Estimates, from a fitted model

Each compound, then its ML-estimated thermal conductivity [W/(m K)]
KBa2IO6 1.4
CoTiN (F-43m, no. 216) 15
CuGa2O4 (Fd-3m, no. 227) 6.3
CSbS 3.8
Rb2Cs4Se3 0.66
Dy0.25Gd3.75Si3S12 1.3
SrS2O5 2.0
Cd0.68Sr0.32F2 2.0